Estimates from a network trained on simulations for materials that may not exist:

TiHf₇O₁₆ (P4̄m2, No. 115) by ML-DFT-r2SCAN -> energy of formation -3.73 eV/atom